Neural-network predictions for possibly hypothetical materials (not simulated directly):

ScNi₅Cu₆ (P4/mmm), (1 1 0) surface plane
functional: ML-r2SCAN
WF: 4.37 eV

Hf8NbSiGe7Mo7 (Pnma), (013) surface
functional: ML-r2SCAN
WF: 4.14 eV

Cs₂LaAl₄Ga₆Cu₆ (P6/mmm), (101̄2) surface plane
functional: ML-r2SCAN
WF: 3.34 eV

Ti₅Pt (Cmmm), (3 1 1) surface plane
functional: ML-r2SCAN
WF: 3.94 eV

Sc₄Au₃Al (R3̄m), (011̄2) surface plane
functional: ML-r2SCAN+rVV10
WF: 3.49 eV

Y3CuSn3 (C2/m), (112) surface
functional: ML-r2SCAN
WF: 3.96 eV

L21 ScCo₂Ga, (3 3 1) surface plane
functional: ML-r2SCAN
WF: 3.71 eV

La8Al32Co3Ir (P4/mmm), (001) surface
functional: ML-r2SCAN
WF: 3.16 eV

Ta₂SiAs (P6̄m2), (0001) surface plane
functional: ML-r2SCAN
WF: 5.21 eV

TiIr₁₂Ga₃ (P1), (1 1 0) surface plane
functional: ML-r2SCAN
WF: 4.84 eV

Tb₂Rh₂Cd (Immm), (0 1 1) surface plane
functional: ML-r2SCAN
WF: 3.56 eV

Hf₄CuN₂ (P6₃/mmc), (112̄4) surface plane
functional: ML-r2SCAN
WF: 3.66 eV